Compound  Space group  System  Method  Remark  Result
BaCaMg2Ni  P4/mmm  (211) surface  ML-r2SCAN meta-GGA  -  E_vac − E_F 2.72 eV
amorphous Ge18Sb22Te60 (at.%)  -  -  ML-HSE06 hybrid DFT  a learned potential made the glass  estimated E_g (without band tails) 1.20 eV